Approximate values: calculated results with some random noise added.

Turning to the AlGaN (Al fraction 0.1875)–GaN heterointerface on a (0001) GaN substrate (remark: this method failed a lab check: barrier for holes), the approximate HSE06+SOC ΔEv (Al0.1875Ga0.8125N relative to GaN) amounts to -0.1 eV.
Our approximate r²SCAN estimate of the energy to transfer the dopant from the GaAs interior to the interface for an interstitial fluorine atom at the interface of In0.25Ga0.75As grown on (001)-oriented GaAs (1.56×10¹⁴ atoms/cm²) is about -0.2 eV.
Using approximate r²SCAN+rVV10 with HSE06 band edges, we find that the ΔEc (Sc2Te3 relative to Pb2ZrTiO6) for Fddd Sc2Te3(001) on I4mm Pb2ZrTiO6(100) [perovskite (110)] is about -0.76 eV.
Next is He_i migration in polar orthorhombic HfO2 (Pca2_1, charge state 0), where approximate r²SCAN puts the upper bound on the migration barrier in the (0 1 0) plane at 1.12 eV.
The energy barrier for three-dimensional migration obtained with approximate r²SCAN for Mg migration by the interstitial mechanism in Al2O3 (R-3c, corundum, charge +2) is 2.9 eV.
Note on an interfacial Al_Ge or Al_Si defect in the Ge/Si(001) heterostructure (1.69×10¹⁴ atoms/cm²): energy of the substitutional solute deep inside the Si region, relative to the primary interface site with approximate r²SCAN is 0.7 eV.
[approximate r²SCAN] The complex binding energy (energy released on pairing) for Mo_In^+1 + H_i^+1 → (Mo_In-H_i)^+2 for Mo on In's site next to interstitial H in bixbyite In2O3 (Ia-3) is -0.38 eV.
For B in place of Ge or Si at the interface of Si0.5Ge0.5 on Si(001) (1.69×10¹⁴ per cm²) (remark: the alloy is an ordered stand-in), the energy with respect to the main interfacial site when replacing silicon in the first atomic layer of Si0.5Ge0.5 expected from approximate r²SCAN is about 0.0 eV.
The entry for the Al–vacancy pair in diamond-cubic Ge records the approximate HSE complex binding energy (energy released on pairing) for n-type limit, EF = Ec as 0.30 eV.
The table lists the approximate PBE0 complex binding energy (energy released on pairing) for Sc_Zr^-1 + Ta_Zr^0 → (Sc_Zr-Ta_Zr)^-1 for substitutional Sc on the Zr site adjacent to substitutional Ta on the Zr site in monoclinic ZrO2 as -0.08 eV.
[approximate r²SCAN+rVV10] The ideal work of separation (unrelaxed) for ML phosphorene in contact with Ti2CCl2 is 0.28 J/m2.
The ΔEv (WSi2N4 relative to BiTeBr) for monolayer BiTeBr stacked on monolayer WSi2N4 (remark: this method failed a lab check: barrier for holes), according to approximate r²SCAN+rVV10 with HSE06 band edges, is about 0.8 eV.
The approximate HSE06 (Ansatz, on a learned potential's structure, coarse mesh) prediction for the average segregation energy per defect of a Σ5(210) grain boundary in Cu with S in hole 1 and S for its roomy atom is about -1.06 eV.
Estimated ΔEc (Ba0.5Sr0.5TiO3 relative to Ca0.5Pb0.5HfO3) for the Ca0.5Pb0.5HfO3–Ba0.5Sr0.5TiO3 heterointerface on a (001) Ca0.5Pb0.5HfO3 substrate (remark: this method failed a lab check: barrier for electrons) (approximate dielectric-dependent hybrid+SOC): -1.84 eV.
Approximate r²SCAN predicts the metastable ε(+1/0) − Ev for substitutional N on the O site in wurtzite ZnO (P6_3mc) to be -0.2 eV.
Within approximate r²SCAN+rVV10 with HSE06 band edges, the ΔEc (Lu2O3 relative to Cu3TaSe4) for the Lu2O3 (110)/Cu3TaSe4 (110) heterojunction comes to 1.85 eV.
We report the approximate r²SCAN work of separation W_sep without relaxation for Co3Pt on a SiO2 substrate (remark: a learned potential made the glass) as about 1.03 J/m2.
